Surrogate-model predictions for real and hypothetical materials (not first-principles results).

an ML model of a dielectric-dependent hybrid + spin-orbit coupling run on KSb₀.₇₅Ta₀.₂₅O₃/LaAlO₃ heterojunction on a (001) SrTiO₃ substrate (remark: this method failed a lab check) finished: VBO (KTa₀.₂₅Sb₀.₇₅O₃ − LaAlO₃) = -0.73 eV